Te solute in Al at 500 K / ML-r2SCAN meta-GGA / Gibbs energy of GB segregation -1.09 eV
Ba in Ag at 600 K / ML-r2SCAN meta-GGA / Gibbs energy of GB segregation -1.36 eV
Zn in Au at 400 K / ML-r2SCAN meta-GGA / Gibbs energy of GB segregation -0.18 eV
Cd solute in Co at 550 K / ML-r2SCAN meta-GGA / Gibbs energy of GB segregation -0.68 eV
H solute in Cu at 750 K / ML-r2SCAN meta-GGA / Gibbs energy of GB segregation -0.20 eV
Tc solute in Au at 550 K / ML-r2SCAN meta-GGA / Gibbs energy of GB segregation -0.11 eV
Si solute in Co at 450 K / ML-r2SCAN meta-GGA / Gibbs energy of GB segregation -0.30 eV
Tc in Ag at 450 K / ML-r2SCAN meta-GGA / Gibbs energy of GB segregation -0.04 eV
B in Ru at 650 K / ML-r2SCAN meta-GGA / Gibbs energy of GB segregation -1.65 eV
Os solute in Ta at 450 K / ML-r2SCAN meta-GGA / Gibbs energy of GB segregation -0.40 eV
I in Pt at 550 K / ML-r2SCAN meta-GGA / Gibbs energy of GB segregation -1.04 eV
Ti in Cu at 700 K / ML-r2SCAN meta-GGA / Gibbs energy of GB segregation -0.43 eV
Pt dissolved in Co (hcp) at 650 K / ML-r2SCAN meta-GGA / Gibbs energy of GB segregation -0.24 eV
Tl solute in Cu at 400 K / ML-r2SCAN meta-GGA / Gibbs energy of GB segregation -0.77 eV
F solute in Al at 650 K / ML-r2SCAN meta-GGA / Gibbs energy of GB segregation -0.74 eV
N solute in Cu at 450 K / ML-r2SCAN meta-GGA / Gibbs energy of GB segregation -0.66 eV
Y solute in Al at 750 K / ML-r2SCAN meta-GGA / Gibbs energy of GB segregation -0.91 eV
I solute in Al at 550 K / ML-r2SCAN meta-GGA / Gibbs energy of GB segregation -1.79 eV
Zr in Al at 800 K / ML-r2SCAN meta-GGA / Gibbs energy of GB segregation -0.43 eV
N solute in Pd at 600 K / ML-r2SCAN meta-GGA / Gibbs energy of GB segregation -0.36 eV
P solute in Ni at 600 K / ML-r2SCAN meta-GGA / Gibbs energy of GB segregation -1.04 eV
In solute in Ag at 600 K / ML-r2SCAN meta-GGA / Gibbs energy of GB segregation -0.12 eV
Ni solute in Ir at 600 K / ML-r2SCAN meta-GGA / Gibbs energy of GB segregation -0.22 eV
Cd solute in Pt at 400 K / ML-r2SCAN meta-GGA / Gibbs energy of GB segregation -0.23 eV